Estimates from a network trained on simulations for materials that may not exist (not first-principles results):

ML-r²SCAN run on trigonal Ca₂ZnO₃ (10-12) surface (P-3m1, No. 164) finished: ionisation energy = 4.40 eV
ML-HSE run on La2O2(CN2) (P63/mcm), (10-12) surface, from the bulk band edges finished: ionisation energy = 5.89 eV
ML-r2SCAN with HSE06 band edges run on orthorhombic Tb₃NS₃ (Pnma, No. 62), V_N (remark: further charges may be stable; 4f levels left out) finished: trap level E_t − E_v (0/-) = 2.64 eV
ML-r²SCAN run on hexagonal TiCoIn (P-62m, No. 189) finished: predicted band-gap energy = 0.00 eV
ML-HSE run on rhombohedral Ra₃Sr₁₃Al₈Ru₈O₄₈ (R3m, No. 160) finished: predicted band-gap energy = 2.01 eV
ML-r2SCAN+U run on triclinic CrMoO₅ (P-1, No. 2) (remark: without LO-TO splitting) finished: highest phonon wavenumber at q = 0 (without LO–TO splitting) = 944 cm⁻¹
ML-r²SCAN run on rhombohedral Ti₂ZnN (R-3m, No. 166), V_N⁰, μ_N at the N-rich limit finished: defect formation enthalpy ΔH_f = 4.67 eV
ML-r2SCAN+U run on monoclinic Cr₃O₈ (C2/m, No. 12) finished: bulk modulus B_0 = 30.2 GPa
ML-DD-RSH-CAM run on C28H22N4 (P-1), K on C's site (remark: further charges may be stable) finished: trap level E_t − E_v (0/-) = 2.78 eV
an ML model of the study of adsorption in HSE06 (starting from r2SCAN's structures) run on monoclinic SrMg₉Cd₂O₁₂ (110) surface (P2, No. 3) finished: H adsorption energy (HSE06) = 0.16 eV
ML-HSE run on rhombohedral Ba₄MnF₁₀ (R-3m, No. 166) finished: ε_∞ = 2.24
an ML model of the study of a defect (r2SCAN+rVV10, against HSE06's band edges, with one trapped carrier's self-interaction removed) run on orthorhombic CsDyZnSe₃ (Cmcm, No. 63), Mg_Dy (remark: further charges may be stable) finished: defect formation energy at mid-gap under the most favorable growth conditions = -0.14 eV
ML-r²SCAN run on rhombohedral Nb₉Sn₄C₆ (10-14) surface (R-3m, No. 166) finished: surface formation energy = 1.60 J m-2
ML-r2SCAN+rVV10 run on single-layer HfSe₂/Bi(0001) interface finished: unrelaxed work of separation W_sep = 0.29 J m-2
ML-r²SCAN run on tetragonal TiGaRh (111) surface (P-4m2, No. 115) finished: electron work function = 4.15 eV
ML-r²SCAN run on hexagonal Y₂MgAl₃ (10-12) surface (P6₃/mmc, No. 194) finished: electron work function = 3.41 eV
ML-r²SCAN run on cubic Ba₂Al₆PdZn (Fm-3m, No. 225) finished: predicted band-gap energy = 0.00 eV
an ML model of a dielectric-dependent hybrid+SOC run on BiAlO₃/K₀.₅Na₀.₅SbO₃ heterostructure grown on Sr₀.₅Pb₀.₅TiO₃(001) (remark: this method failed a lab check) finished: electron barrier from BiAlO₃ into K₀.₅Na₀.₅SbO₃ = -1.50 eV
ML-r²SCAN run on orthorhombic La₃Rh₄P₄ (Pmmm, No. 47) finished: formation energy from the elements = -1.31 eV/atom
ML-r²SCAN run on orthorhombic SrCoN (Pnma, No. 62) finished: electron-phonon resistivity at 300 K = 38.5 μΩ-cm
ML-r²SCAN run on interface between crystalline MoPd and amorphous HfO₂ (remark: a learned potential made the glass) finished: unrelaxed work of separation = 2.23 J m-2
ML-HSE06+SOC run on InGaAs (31.25% In)/CdMgS (81.25% Cd) heterostructure grown on InP(001) (remark: this method failed a lab check) finished: hole barrier from In₀.₃₁₂₅Ga₀.₆₈₇₅As into Cd₀.₈₁₂₅Mg₀.₁₈₇₅S = 1.56 eV
ML-r²SCAN run on monoclinic Rh₃Ge (P2₁/m, No. 11) finished: bulk modulus B_0 = 233 GPa
ML-r2SCAN+rVV10 run on amorphous Zr41Hf22Ir21La16 oxide (remark: a learned potential made the glass) finished: formation energy = -3.29 eV/atom
ML-r²SCAN run on tetragonal Pd₁₂ZnSb₃ (P4/mmm, No. 123), V_Zn⁰, μ_Zn at the Zn-rich limit finished: defect formation enthalpy ΔH_f = 2.19 eV
ML-HSE run on Lu6WO12 (R-3), interstitial H (remark: further charges may be stable) finished: trap level E_t − E_v (0/-) = 3.92 eV
ML-r²SCAN run on cubic Sr₃GaN₃ (P2₁3, No. 198), T/K = 300 finished: κ_L (isotopically pure) = 2.57 W/m-K
ML-r²SCAN run on tetragonal ErFeGe₅ (001) surface (P4/mmm, No. 123) finished: energy of sulfur adsorption with the regularized-restored SCAN (r²SCAN) functional = -1.10 eV
ML-r²SCAN run on amorphous Fe–Zr–Hf–Cu (68 at.% Fe, 17 at.% Zr, 12 at.% Hf and 3 at.% Cu) (remark: a learned potential made the glass; the modulus is about 15% above a fully relaxed glass's) finished: Young's modulus E = 112 GPa
ML-r²SCAN run on SrScF5 (P21/c) finished: CBM effective mass = 16.7 m0
ML-r2SCAN+rVV10 run on tetragonal Hg₄TeSe₃ (I-42m, No. 121), V_Se⁰, μ_Se at the Se-rich limit finished: defect formation enthalpy ΔH_f = 1.35 eV
ML-r²SCAN run on bcc Cr, Al at infinite dilution finished: heat of solution with respect to the pure elemental solute = -0.40 eV